Machine-learning estimates, not calculations

| formula | space group | system | functional | remark | result |
|---|---|---|---|---|---|
| silicon | - | substitutional phosphorus neighboring interstitial vanadium | ML-HSE06 | shallow levels aren't counted | (1+/0) thermodynamic transition level above the valence band edge 0.82 eV |
| In0.5Ga0.5As, with In and Ga in alternate (001) planes (the real alloy is mostly random) | - | interstitial F beside a Nb_In substitution | surrogate HSE06 | shallow levels aren't counted | position of the +1/-1 level above the VBM 0.55 eV |
| wurtzite AlN | P63mc | Br substituting for N and the N-on-Al substitution side by side | surrogate HSE06 | shallow levels aren't counted | transition level above valence band (+1/0) 2.37 eV |
| theta-Al2O3 | - | one As atom in place of a host O atom and the Ca-on-Al substitution side by side | ML-HSE06 | shallow levels aren't counted | transition level above valence band (-1/-2) 4.02 eV |
| tetragonal SrTiO3 | - | B on the Sr sublattice directly beside the B_Ti substitutional defect | ML-HSE06 | shallow levels aren't counted | transition level above valence band (+3/+2) 0.4 eV |
| hexagonal La2O3 | - | substitutional Y on the La sublattice paired with a Fe_i interstitial | surrogate HSE06 | shallow levels aren't counted | +1/0 ionization level above the VBM 3.46 eV |
| rhombohedral LaAlO3 | - | Cd_Al-Hf_Al complex | ML-estimated HSE06 | shallow levels aren't counted | transition level above valence band (+2/+1) 0.3 eV |
| alpha-BeO | - | complex of Y at a Be site and a Co atom at an interstitial site | estimated HSE06 | shallow levels aren't counted | +3/+2 ionization level above the VBM 3 eV |
| HfSiO4 | I41/amd | In substituting for Hf next to Re substituting for Si | ML-HSE06 | shallow levels aren't counted | energy of the +1/0 transition above the valence band top 3.15 eV |
| InGaZnO4 | P2/m | B on Ga's site next to interstitial F, an ordered alloy | ML-estimated HSE06 | shallow levels aren't counted | ε(+2/+1) above the valence band maximum 0.11 eV |
| ferroelectric orthorhombic HfO2 | - | S on O's site next to Zr on Hf's site | ML-estimated HSE06 | shallow levels aren't counted | ε(+4/+2) above the valence band maximum 1.42 eV |
| β-Si3N4 | - | Zr substituting for Si with Lu occupying one Si site as its nearest neighbour | ML-predicted HSE06 | shallow levels aren't counted | location of ε(0/-1) above the valence band edge 0.98 eV |
| diamond-cubic Ge | - | 1NN complex of Al substituting for Ge with a single In atom replacing Ge | ML-estimated HSE06 | shallow levels aren't counted | E(0/-1) − E_VBM 0.15 eV |
| monoclinic ZrO2 | - | Sn on Zr's site next to interstitial Co | ML-estimated HSE06 | shallow levels aren't counted | -2/-3 thermodynamic level (from VBM) 5.09 eV |
| zinc-blende GaP | - | nearest-neighbour pair of one Be atom in place of a host Ga atom and a single P interstitial | ML-estimated HSE06 | shallow levels aren't counted | position of the 0/-1 level above the VBM 1.49 eV |
| Hf0.5Zr0.5O2 in hafnia's polar orthorhombic form, with Hf and Zr in alternate (001) planes | - | Li in place of one Zr atom paired with a Cu atom at an interstitial site | ML-HSE06 | shallow levels aren't counted | energy of the +2/+1 transition above the valence band top 0.86 eV |